Estimates from a network trained on simulations for materials that may not exist.

When Zn5Ag6RhAu4 (C2/m) is calculated with ML-r2SCAN, the estimated energy band gap is 0.0 eV. We ran ML-r2SCAN on orthorhombic Cr₅C₃N₃ (No. 63) and found that its estimated energy band gap is 0.0 eV.